At the ML-r2SCAN+rVV10 with HSE06 band edges level, orthorhombic TaVO<sub>5</sub>(100) with a tetragonal Sn(100) overlayer (remark: this method failed a lab check) shows an electron injection barrier of 0.04 eV.
At the ML-r2SCAN+rVV10 with HSE06 band edges level, Fm-3m Co2FeAl(110) on Fm-3m TbN(100) (remark: this method failed a lab check; 4f levels left out) shows an electron injection barrier of -0.12 eV.
According to ML-r2SCAN+rVV10 with HSE06 band edges, Cmcm SrSn(010) on P-3m1 CaMg2As2(10-11) (remark: this method failed a lab check) has an electron injection barrier of 0.49 eV.
At the ML-r2SCAN+rVV10 with HSE06 band edges level, cubic MgTe<sub>2</sub>(110) with a cubic TiN(100) overlayer (remark: this method failed a lab check) shows an electron injection barrier of 0.59 eV.
According to ML-r2SCAN+rVV10 with HSE06 band edges, Pt<sub>3</sub>O<sub>4</sub>(100) (Pbam) with a cubic Mo<sub>3</sub>Ga(110) overlayer (remark: this method failed a lab check) has an electron injection barrier of 0.82 eV.
According to ML-r2SCAN+rVV10 with HSE06 band edges, cubic CoCr<sub>2</sub>O<sub>4</sub>(110) with a cubic Fe(110) overlayer (remark: this method failed a lab check) has an electron injection barrier of 1.81 eV.
According to ML-r2SCAN+rVV10 with HSE06 band edges, Fm-3m Cu(111) on Cmcm InPO4(112) (remark: this method failed a lab check) has an electron injection barrier of 1.39 eV.
According to ML-r2SCAN+rVV10 with HSE06 band edges, tetragonal SnF<sub>4</sub>(001) with a hexagonal Nb<sub>4</sub>AlC<sub>3</sub>(0001) overlayer (remark: this method failed a lab check) has an electron injection barrier of 0.05 eV.
According to ML-r2SCAN+rVV10 with HSE06 band edges, cubic SrTiO<sub>3</sub>(100) with a trigonal Co<sub>2</sub>AlSi<sub>2</sub>(0001) overlayer (remark: this method failed a lab check) has an electron injection barrier of 0.23 eV.
At the ML-r2SCAN+rVV10 with HSE06 band edges level, Pm-3m YZn(100) on Pna21 ZnGeN2(010) (remark: this method failed a lab check) shows an electron injection barrier of 1.14 eV.
At the ML-r2SCAN+rVV10 with HSE06 band edges level, P4/mbm Hf3Ge2(110) on Pna21 CdP2(100) (remark: this method failed a lab check) shows an electron injection barrier of 0.94 eV.
According to ML-r2SCAN+rVV10 with HSE06 band edges, cubic LiF(100) with a cubic TiC(100) overlayer (remark: this method failed a lab check) has an electron injection barrier of 5.58 eV.
At the ML-r2SCAN+rVV10 with HSE06 band edges level, monoclinic TiS<sub>3</sub>(001) with a cubic TiN(100) overlayer (remark: this method failed a lab check) shows an electron injection barrier of 0.26 eV.
According to ML-r2SCAN+rVV10 with HSE06 band edges, HfSnO<sub>4</sub>(110) (P-1) [baddeleyite (110)] with a hexagonal TaS<sub>2</sub>(0001) overlayer (remark: this method failed a lab check) has an electron injection barrier of 2.91 eV.
At the ML-r2SCAN+rVV10 with HSE06 band edges level, I4/mmm WSi2(110) on P-3m1 Pr2O3(0001) (remark: this method failed a lab check; 4f levels left out) shows an electron injection barrier of 1.88 eV.
At the ML-r2SCAN+rVV10 with HSE06 band edges level, cubic CdSe(110) with a cubic HoRh(111) overlayer (remark: this method failed a lab check; 4f levels left out) shows an electron injection barrier of -0.20 eV.
According to ML-r2SCAN+rVV10 with HSE06 band edges, orthorhombic Cu<sub>2</sub>HgSiS<sub>4</sub>(110) with a cubic TbZn(110) overlayer (remark: this method failed a lab check; 4f levels left out) has an electron injection barrier of 0.39 eV.
According to ML-r2SCAN+rVV10 with HSE06 band edges, cubic BaZrO<sub>3</sub>(100) with an orthorhombic TiSi(001) overlayer (remark: this method failed a lab check) has an electron injection barrier of 1.05 eV.
At the ML-r2SCAN+rVV10 with HSE06 band edges level, Fm-3m Ag(100) on Pmc21 ScAlN2(010) [wurtzite (10-10)] (remark: this method failed a lab check) shows an electron injection barrier of 2.58 eV.
At the ML-r2SCAN+rVV10 with HSE06 band edges level, orthorhombic MgSiN<sub>2</sub>(010) with a cubic TiN(100) overlayer (remark: this method failed a lab check) shows an electron injection barrier of 2.70 eV.
At the ML-r2SCAN+rVV10 with HSE06 band edges level, Fm-3m Ir(100) on P213 FeSi(110) (remark: this method failed a lab check) shows an electron injection barrier of 0.92 eV.
According to ML-r2SCAN+rVV10 with HSE06 band edges, Fm-3m CoSi2(111) on Cmcm InVO4(112), fit 3 (remark: this method failed a lab check) has an electron injection barrier of 0.99 eV.
At the ML-r2SCAN+rVV10 with HSE06 band edges level, orthorhombic LaGaO<sub>3</sub>(001) with a cubic YB<sub>12</sub>(100) overlayer (remark: this method failed a lab check) shows an electron injection barrier of 1.64 eV.
At the ML-r2SCAN+rVV10 with HSE06 band edges level, cubic SrS(100) with a monoclinic NbSe<sub>3</sub>(001) overlayer (remark: this method failed a lab check) shows an electron injection barrier of 2.59 eV.
At the ML-r2SCAN+rVV10 with HSE06 band edges level, R-3m Pt2Te3(0001) on P42/mnm ZnSb2O6(100) (remark: this method failed a lab check) shows an electron injection barrier of -0.27 eV.
At the ML-r2SCAN+rVV10 with HSE06 band edges level, Im-3m Nb(110) on Pnma AlO2H(100) (remark: this method failed a lab check) shows an electron injection barrier of 2.80 eV.
According to ML-r2SCAN+rVV10 with HSE06 band edges, triclinic HfZrO<sub>4</sub>(001) [baddeleyite (001)] with a hexagonal Ti(10-10) overlayer (remark: this method failed a lab check) has an electron injection barrier of 0.96 eV.
According to ML-r2SCAN+rVV10 with HSE06 band edges, tetragonal BaTiO<sub>3</sub>(110) with a hexagonal Hf<sub>5</sub>Si<sub>3</sub>(10-10) overlayer (remark: this method failed a lab check) has an electron injection barrier of 0.00 eV.
According to ML-r2SCAN+rVV10 with HSE06 band edges, orthorhombic BaCu<sub>2</sub>S<sub>2</sub>(100) with a trigonal SiTe<sub>2</sub>(0001) overlayer (remark: this method failed a lab check) has an electron injection barrier of 1.50 eV.
At the ML-r2SCAN+rVV10 with HSE06 band edges level, P4/mmm TiAl(101) on P-3m1 MgO2H2(0001) (remark: this method failed a lab check) shows an electron injection barrier of 3.66 eV.
According to ML-r2SCAN+rVV10 with HSE06 band edges, rhombohedral InF<sub>3</sub>(01-12) with a hexagonal NbSe<sub>2</sub>(0001) overlayer (remark: this method failed a lab check) has an electron injection barrier of 1.21 eV.
At the ML-r2SCAN+rVV10 with HSE06 band edges level, R-3m PdCoO2(01-12) on Fm-3m TbN(100) (remark: this method failed a lab check; 4f levels left out) shows an electron injection barrier of 0.28 eV.